These calculated values have been blurred a little, so none is exact.

The value we adopt for the approximate r²SCAN+rVV10 with HSE06 band edges E_c(PbFI) - E_c(MoSTe) of a PbFI/MoSTe van der Waals heterostructure is about -0.9 eV.
Next is Bi2Te2S on MoO3 (remark: unreliable, as it has next to no gap), where approximate r²SCAN+rVV10 with HSE06 band edges puts the E_c(Bi2Te2S) - E_c(MoO3) at about 0.5 eV.
For Mo0.25W0.75Te2 on WSeS, approximate r²SCAN+rVV10 with HSE06 band edges gives the E_c(Mo0.25W0.75Te2) - E_c(WSeS) as about 0.05 eV.
The approximate r²SCAN+rVV10 with HSE06 band edges E_c(WTeS) - E_c(ZrS2) for a WTeS/ZrS2 van der Waals heterostructure is 0.27 eV.
With exchange and correlation described by approximate r²SCAN+rVV10 with HSE06 band edges, the E_c(HfSSe) - E_c(PdSe2) for a HfSSe/PdSe2 van der Waals heterostructure is -1.3 eV.
Next is a MgI2/WSe2 van der Waals heterostructure, where approximate r²SCAN+rVV10 with HSE06 band edges puts the E_c(MgI2) - E_c(WSe2) at 0.8 eV.
The approximate r²SCAN+rVV10 with HSE06 band edges number for the E_c(GaS) - E_c(phosphorene) of a GaS/phosphorene van der Waals heterostructure is 0.3 eV.
System: a PbBi2Te4/GaTe van der Waals heterostructure; functional: approximate r²SCAN+rVV10 with HSE06 band edges; E_c(PbBi2Te4) - E_c(GaTe): about -1.66 eV.
